Properties predicted by machine learning for real and hypothetical materials (not first-principles results).

crystal; space group; system; theory; remark; result
Li2O2; No. 194; iron atom occupying an oxygen lattice site (Fe(O)); ML-hybrid DFT (HSE06); further charges may be stable; charge-state transition level (0/−1) referenced to the VBM 3.48 eV
a-SiZrOxNy (Si:Zr = 95:5, O:N = 92:8); -; -; ML-r²SCAN+rVV10; a learned potential made the glass; density 2.42 g cm⁻³